crystal, symmetry, system, theory, remark, result
actinium molybdenum oxide Ac₂MoO₆, I4₁/acd, Pu-for-Mo substitution, "an ML model of the study of a defect (r2SCAN, against HSE06's band edges, with one trapped carrier's self-interaction removed)", further charges may be stable, "defect's formation energy in mid-gap, under the growth that favours it 1.80 eV"
copper vanadium sulfide Cu₃VS₄, P4̄3m, "Mn-for-Cu substitution, in the growth environment that most promotes this defect", ML-r2SCAN with HSE06 band edges, further charges may be stable, formation energy with Fermi level in mid gap 0.54 eV
silver lanthanum selenide AgLaSe₂, P3̄m1, "N-for-Se substitution, in the growth environment that most promotes this defect", ML-r2SCAN with HSE06 band edges, further charges may be stable, formation energy with Fermi level in mid gap 2.92 eV
rubidium sulfide Rb₂S₂, P6̄2m, "F-for-S substitution, in the growth environment that most promotes this defect", ML-r2SCAN+rVV10 with HSE06 band edges, further charges may be stable, formation energy with Fermi level in mid gap 0.86 eV
strontium indium tantalum oxide Sr₂InTaO₆, Pnnm, "Ta antisite on the In site, in the growth environment that most promotes this defect", ML-r2SCAN with HSE06 band edges, further charges may be stable, formation energy with Fermi level in mid gap -1.26 eV
BiAlSiO₅, P2₁/c, Ni-for-Al substitution, "an ML model of the study of a defect (r2SCAN, against HSE06's band edges, with one trapped carrier's self-interaction removed)", further charges may be stable, "defect's formation energy in mid-gap, under the growth that favours it 0.36 eV"
Mg₃(BO₃)₂, Pnnm, "I-for-O substitution, in the growth environment that most promotes this defect", ML-r2SCAN with HSE06 band edges, further charges may be stable, formation energy with Fermi level in mid gap 4.21 eV
MnInTiSe3, P21/m, "Se on Ti's site, in the growth that favours it most", ML-r2SCAN+rVV10 with HSE06 band edges, further charges may be stable, formation energy with Fermi level in mid gap 1.72 eV
BiSbTe₃, R3m, interstitial H, "an ML model of the study of a defect (r2SCAN+rVV10, against HSE06's band edges)", further charges may be stable, "defect's formation energy in mid-gap, under the growth that favours it 1.59 eV"
Ba2GeSb4S10, P42/mbc, "La on Ba's site, in the growth that favours it most", ML-r2SCAN+rVV10 with HSE06 band edges, further charges may be stable, formation energy with Fermi level in mid gap 0.29 eV
wurtz-stannite Cu₂MgSiSe₄, -, "Bi-for-Si substitution, in the growth environment that most promotes this defect", ML-r2SCAN with HSE06 band edges, further charges may be stable, formation energy with Fermi level in mid gap 1.59 eV
ScAl(BO₃)₂, R3̄, "O-site vacancy, in the growth environment that most promotes this defect", ML-r2SCAN+rVV10 with HSE06 band edges, further charges may be stable, formation energy with Fermi level in mid gap 2.05 eV
BaAl₂O(BO₃)₂, R32, "Si-for-Al substitution, in the growth environment that most promotes this defect", ML-r2SCAN with HSE06 band edges, further charges may be stable, formation energy with Fermi level in mid gap -0.10 eV
ordered Ga₀.₈₇₅Al₀.₁₂₅Sb, F4̄3m, "interstitial H, in the growth environment that most promotes this defect", ML-r2SCAN+rVV10 with HSE06 band edges, further charges may be stable, formation energy with Fermi level in mid gap 1.94 eV
barium magnesium fluoride BaMgF₄, Cmc2₁, "Ba-site vacancy, in the growth environment that most promotes this defect", ML-r2SCAN with HSE06 band edges, further charges may be stable, formation energy with Fermi level in mid gap -1.39 eV
calcium nickel titanium oxide CaNiTi₂O₆, R3, interstitial Cu, "an ML model of the study of a defect (r2SCAN, against HSE06's band edges, with one trapped carrier's self-interaction removed)", further charges may be stable, "defect's formation energy in mid-gap, under the growth that favours it 2.07 eV"
rubidium aluminum arsenide Rb₃AlAs₂, Ibam, "interstitial Rb, in the growth environment that most promotes this defect", ML-r2SCAN+rVV10 with HSE06 band edges, further charges may be stable, formation energy with Fermi level in mid gap 0.75 eV
BeTe, F-43m, "As on Te's site, in the growth that favours it most", ML-r2SCAN with HSE06 band edges, further charges may be stable, formation energy with Fermi level in mid gap -0.06 eV
lanthanum hafnium oxide La₂Hf₂O₇, P1̄, "Zr-for-La substitution, in the growth environment that most promotes this defect", ML-r2SCAN with HSE06 band edges, further charges may be stable, formation energy with Fermi level in mid gap -0.48 eV
strontium zirconium oxide Sr₆ZrO₈, Fm3̄m, "Br-for-O substitution, in the growth environment that most promotes this defect", ML-r2SCAN with HSE06 band edges, further charges may be stable, formation energy with Fermi level in mid gap -0.46 eV
Sb₂OS₂, P1̄, "interstitial H, in the growth environment that most promotes this defect", ML-r2SCAN+rVV10 with HSE06 band edges, further charges may be stable, formation energy with Fermi level in mid gap 0.50 eV
BaCaSe2, P4/nmm, "interstitial Ca, in the growth that favours it most", ML-r2SCAN+rVV10 with HSE06 band edges, further charges may be stable, formation energy with Fermi level in mid gap 0.33 eV
AgBiTeSe, P3m1, Sm-for-Ag substitution, "an ML model of the study of a defect (r2SCAN, against HSE06's band edges)", further charges may be stable, "defect's formation energy in mid-gap, under the growth that favours it 1.37 eV"
Sr₂MgTe₂Se, Cmc2₁, interstitial Zn, "an ML model of the study of a defect (r2SCAN+rVV10, against HSE06's band edges)", further charges may be stable, "defect's formation energy in mid-gap, under the growth that favours it 1.66 eV"